According to ML-HSE06, a (10-11) slab of ZnBe2N2 (P-3m1) (from the bulk band edges) has an ionization energy of 4.58 eV. At the ML-r2SCAN level, a (0001) slab of Sc6Mn3Ir2Ru13 (P-3m1) shows a work function of 3.77 eV.